Estimates for ideal, clean interfaces

{"compound": "InGaSb2(001) [zincblende (100)] on a ZnTe(100) substrate", "method": "ML-predicted r2SCAN+rVV10", "ideal work of separation (W_sep) [J/m2]": 0.9}
{"compound": "LiRhO2(0001) on a Ta3N5(001) substrate", "method": "ML-predicted r2SCAN+rVV10", "ideal work of separation (W_sep) [J/m2]": 2}
{"compound": "CuAu(001) on a SnF4(001) substrate", "method": "ML-predicted r2SCAN+rVV10", "remark": "this method failed a lab check: work of separation", "ideal work of separation (W_sep) [J/m2]": 0.7}
{"compound": "N-ended Ta2N(−12−11) with a Ce(001) overlayer", "method": "ML-predicted r2SCAN+rVV10", "remark": "this method has passed no lab check, and failed one on pairs that react", "separation work [J/m2]": 3}
{"compound": "Nb3Sn(110) on a PbSe(110) substrate", "method": "ML-predicted r2SCAN+rVV10", "remark": "this method failed a lab check: work of separation", "ideal work of separation (W_sep) [J/m2]": 2.5}
{"compound": "Pd4Se(110) on a tetragonal MoO2(101) substrate", "method": "ML-predicted r2SCAN+rVV10", "ideal work of separation (W_sep) [J/m2]": 2.2}
{"compound": "P63mc MoN(11-20) on P3221 SiO2(10-10)", "method": "ML-predicted r2SCAN+rVV10", "remark": "this method failed a lab check: work of separation", "ideal work of separation (W_sep) [J/m2]": 3.6}
{"compound": "ZrTe(10-10) on a hexagonal NbN(10-11) substrate", "method": "ML-predicted r2SCAN+rVV10", "ideal work of separation (W_sep) [J/m2]": 1.9}
{"compound": "YMg(111) on a PdSb2(100) substrate", "method": "ML-predicted r2SCAN+rVV10", "ideal work of separation (W_sep) [J/m2]": 2.8}
{"compound": "Mo2C(101) with a Pt(111) overlayer", "method": "ML-predicted r2SCAN+rVV10", "remark": "this method has passed no lab check, and failed one on pairs that react", "separation work [J/m2]": 4.1}
{"compound": "TaNi2(001) on an AgInO2(01-12) substrate", "method": "ML-predicted r2SCAN+rVV10", "remark": "this method failed a lab check: work of separation", "ideal work of separation (W_sep) [J/m2]": 2.5}
{"compound": "NbSe2(0001) on a LaRu2(111) substrate", "method": "ML-predicted r2SCAN+rVV10", "ideal work of separation (W_sep) [J/m2]": 2.1}
{"compound": "TiAl-ended Ti3AlN(001) with a CuZn(110) overlayer", "method": "ML-predicted r2SCAN+rVV10", "remark": "this method has passed no lab check, and failed one on pairs that react", "separation work [J/m2]": 2.8}
{"compound": "I4/mmm Gd2BiO2(001) on P-3m1 Er2O2Se(01-11)", "method": "ML-predicted r2SCAN+rVV10", "remark": "this method failed a lab check: work of separation", "ideal work of separation (W_sep) [J/m2]": 1.7}
{"compound": "TiSb2(110) on a CaSe(100) substrate", "method": "ML-predicted r2SCAN+rVV10", "remark": "this method failed a lab check: work of separation", "ideal work of separation (W_sep) [J/m2]": 0.4}
{"compound": "CuAu3(110) on a Li(110) substrate", "method": "ML-predicted r2SCAN+rVV10", "ideal work of separation (W_sep) [J/m2]": 2.8}
{"compound": "BaZrO3(100) on a SiC2N4(100) substrate", "method": "ML-predicted r2SCAN+rVV10", "ideal work of separation (W_sep) [J/m2]": 1.1}
{"compound": "Y2C(0001) on an YPt2(110) substrate", "method": "ML-predicted r2SCAN+rVV10", "ideal work of separation (W_sep) [J/m2]": 3.1}
{"compound": "Pm-3m YAg(100) on F-43m BeSe(100)", "method": "ML-predicted r2SCAN+rVV10", "remark": "this method failed a lab check: work of separation", "ideal work of separation (W_sep) [J/m2]": 2.1}
{"compound": "Pm-3m BaMoO3(110) on I4/mcm BaTe2(112)", "method": "ML-predicted r2SCAN+rVV10", "remark": "this method failed a lab check: work of separation", "ideal work of separation (W_sep) [J/m2]": 1}
{"compound": "TaN(11-20) [P-62m] on a Ta(110) substrate", "method": "ML-predicted r2SCAN+rVV10", "ideal work of separation (W_sep) [J/m2]": 4.8}
{"compound": "CoAl(110) on a V3S(110) substrate", "method": "ML-predicted r2SCAN+rVV10", "ideal work of separation (W_sep) [J/m2]": 3.3}
{"compound": "TaTe2(20-1) on a Pt3Si(11-1) substrate", "method": "ML-predicted r2SCAN+rVV10", "ideal work of separation (W_sep) [J/m2]": 1.2}
{"compound": "ThSe(100) on a Ti4O5(100) substrate", "method": "ML-predicted r2SCAN+rVV10", "ideal work of separation (W_sep) [J/m2]": 1.6}
{"compound": "IrO2(100) on a Ti2AlN(0001) substrate", "method": "ML-predicted r2SCAN+rVV10", "ideal work of separation (W_sep) [J/m2]": 6.6}
{"compound": "Mg(0001) on a FePt(100) substrate", "method": "ML-predicted r2SCAN+rVV10", "ideal work of separation (W_sep) [J/m2]": 3.3}
{"compound": "PtSi(100) on a MoSi2(001) substrate", "method": "ML-predicted r2SCAN+rVV10", "ideal work of separation (W_sep) [J/m2]": 3.3}
{"compound": "Hf(10-11) on a La3TaO7(001) substrate", "method": "ML-predicted r2SCAN+rVV10", "remark": "this method failed a lab check: work of separation", "ideal work of separation (W_sep) [J/m2]": 2.3}
{"compound": "RuSb2(010) on a Ca2ZnN2(110) substrate", "method": "ML-predicted r2SCAN+rVV10", "ideal work of separation (W_sep) [J/m2]": 0.9}
{"compound": "I4/mcm TiSb2(110) on Cmc21 Si2N2O(100)", "method": "ML-predicted r2SCAN+rVV10", "remark": "this method failed a lab check: work of separation", "ideal work of separation (W_sep) [J/m2]": 2.6}
{"compound": "Cu(110) on a Bi4Te3(10-11) substrate", "method": "ML-predicted r2SCAN+rVV10", "remark": "this method failed a lab check: work of separation", "ideal work of separation (W_sep) [J/m2]": 1.7}
{"compound": "RuAl(100) on a Sr3As4(010) substrate", "method": "ML-predicted r2SCAN+rVV10", "remark": "this method failed a lab check: work of separation", "ideal work of separation (W_sep) [J/m2]": 3.6}